BaFe(SO4)2·H2O in P2_1/m, no. 11 by ML-r²SCAN+U → hole effective mass mh* 31.4 m_e
CuV2F12 in P-1 by ML-r²SCAN+rVV10 and HSE06 → ε(0) 6.05